These calculated values have been blurred a little, so none is exact

diamond cubic Si, (O_i–Sb_Si) defect complex | approximate HSE06 | binding energy (positive if they attract) (Sb_Si(+1) + O_i(0) → Sb_Si–O_i(+1)): 0.15 eV
4H-SiC, C-site vacancy adjacent to vanadium incorporated on the Si sublattice | approximate HSE06 | binding energy (positive if they attract) (Fermi level at the conduction band's bottom): 2.29 eV
monoclinic HfO2 (space group P21/c, No. 14), (Ta_Hf–Sn_Hf) defect complex | approximate HSE06 | binding energy (positive if they attract) (between neutral defects): 0.25 eV
wurtzite GaN, (Li_Ga–As_N) defect complex | approximate HSE06 (remark: As_N–Li_Ga(+4) can rearrange into a lower defect; As_N–Li_Ga(+4) may not be converged; As_N–Li_Ga can rearrange into a lower defect; a lower state of As_N–Li_Ga(+4) may be missing) | binding energy (positive if they attract) (Fermi level at the valence band's top): 4.12 eV
HfZrO4 (space group Pc, No. 7), (Ta_Hf–Si_Hf) defect complex, an ordered alloy | approximate HSE06 | binding energy (positive if they attract) (Si_Hf(-1) + Ta_Hf(0) → Si_Hf–Ta_Hf(-1)): 0.33 eV
InGaZnO4 (space group P2/m), W on In's site next to interstitial F, an ordered alloy | approximate HSE06 (remark: F_i can rearrange into a lower defect) | binding energy (positive if they attract) (between neutral defects): 2.84 eV
alpha-Al2O3 (space group R-3c, No. 167), (V_O–Mg_Al) defect complex | approximate HSE06 | binding energy (positive if they attract) (between neutral defects): 3.97 eV
β-Si3N4 (space group P63/m), P on Si's site next to interstitial H | approximate HSE06 | binding energy (positive if they attract) (between neutral defects): 3.37 eV
hexagonal BN, (N_B–Mg_B) defect complex | approximate HSE06 (remark: Mg_B–N_B(-2) has rearranged away from the named sites; some electrons of Mg_B–N_B(-2) may be the host's own; the host may rearrange around Mg_B–N_B(-2); the host may rearrange around N_B(-1)) | binding energy (positive if they attract) (Fermi level at the conduction band's bottom): 0.75 eV
beta-Ga2O3 (space group C2/m), In on Ga's site next to interstitial Li | approximate HSE06 | binding energy (positive if they attract) (between neutral defects): -0.18 eV
monoclinic ZrO2, (Si_Zr–C_O) defect complex | approximate HSE06 | binding energy (positive if they attract) (Fermi level at mid-gap): 3.29 eV
bixbyite In2O3 (space group Ia-3), N on O's site next to Ti on In's site | approximate HSE06 | binding energy (positive if they attract) (N_O(+1) + Ti_In(+1) → N_O–Ti_In(+2)): 0.39 eV
zinc-blende GaAs (space group F-43m, No. 216), (V_Ga–O_As) defect complex | approximate HSE06 (remark: v_Ga can rearrange into a lower defect) | binding energy (positive if they attract) (O_As(+1) + v_Ga(-1) → O_As–v_Ga(0)): 1.83 eV